Crystal; Symmetry; Case; Functional; Remark; Result
SnSr2Se2S2; #11; (001) facet, from the bulk band edges; ML-r²SCAN+rVV10; -; ionization energy 4.22 eV
FeLi3Na2O4; #14; -; ML-r²SCAN+U and HSE06; -; static dielectric constant 9.6
K2PdC2O6; #12; -; ML-r2SCAN; -; mean electron effective mass 2.03 m_e
Ca(001) deposited on NiSi(210); -; -; ML-r²SCAN+rVV10; this method failed a lab check; work of separation 2.33 J/m²
YSm3O6; #148; -; ML-r2SCAN; -; electronic permittivity 3.83
a-Si0.49Ta0.35B0.16O2.1; -; -; ML-r²SCAN+rVV10; a learned potential made the glass; formation energy -2.90 eV/atom
amorphous Ga26As21Se53; -; -; ML-r²SCAN+rVV10; a learned potential made the glass; Young's modulus 28.7 GPa
As6Rh2Mg; P-31m; -; ML-r2SCAN; -; plasma frequency 3.18 eV